## Mg$_{4}$P$_{6}$N$_{12}$Te (No. 186), nitrogen monovacancy ($\mathrm{V_{N}}$)
ML-r2SCAN with HSE06 band edges results
remark: further charges may be stable
transition level above valence band (+1/0): 2.5 eV

## H$_{3}$O$_{5}$LiS (No. 33), antimony dopant on an oxygen site ($\mathrm{Sb_{O}}$)
ML-HSE06 results
remark: further charges may be stable
transition level above valence band (+1/0): 3.5 eV

## HfS2 (R-3m), Mg on Hf's site
ML-r2SCAN+rVV10 with HSE06 band edges results
remark: further charges may be stable
transition level above valence band (+1/0): 0.2 eV

## ZnBi$_{2}$Se$_{4}$ (No. 12), fluorine dopant on a selenium site ($\mathrm{F_{Se}}$)
ML-HSE06 results
remark: further charges may be stable
transition level above valence band (+1/0): 1.2 eV

## indium phosphide (InP) (No. 216), nitrogen dopant on a phosphorus site ($\mathrm{N_{P}}$)
ML-r2SCAN+rVV10 with HSE06 band edges results
remark: further charges may be stable
transition level above valence band (+1/0): 0.0 eV

## YBO$_{2}$Se (No. 36), zirconium dopant on an yttrium site ($\mathrm{Zr_{Y}}$)
ML-HSE06 results
remark: further charges may be stable
transition level above valence band (+1/0): 2.2 eV

## Co$_{5}$Ta$_{4}$As$_{5}$ (No. 82), germanium dopant on an arsenic site ($\mathrm{Ge_{As}}$)
ML-r2SCAN with HSE06 band edges results
remark: further charges may be stable
transition level above valence band (+1/0): 0.7 eV

## Ga$_{2}$BaSi$_{2}$O$_{8}$ (No. 15), nitrogen dopant on an oxygen site ($\mathrm{N_{O}}$)
ML-r2SCAN with HSE06 band edges results
remark: further charges may be stable
transition level above valence band (+1/0): 1.4 eV

## SrP2 (P21/c), Ge on P's site
ML-DD-RSH-CAM results
remark: further charges may be stable
transition level above valence band (+1/0): 0.3 eV

## ZnGa3ON3 (P1), N vacancy
ML-DD-RSH-CAM results
remark: further charges may be stable
transition level above valence band (+1/0): 3.2 eV

## YbNaP$_{2}$O$_{7}$ (No. 14), molybdenum dopant on a sodium site ($\mathrm{Mo_{Na}}$)
ML-HSE06 results
remark: further charges may be stable
transition level above valence band (+1/0): 4.0 eV

## MnAuNbS4 (I222), Au on S's site
ML-DD-RSH-CAM results
remark: further charges may be stable
transition level above valence band (+1/0): 0.8 eV